Within ML-r2SCAN, Cl in Al at 400 K is found to have a Gibbs energy of GB segregation of -1.40 eV.
Within ML-r2SCAN, the BiMg$_2$O$_6$P(010) surface [No. 36] (from the bulk band edges) is found to have an ionization energy of 7.25 eV.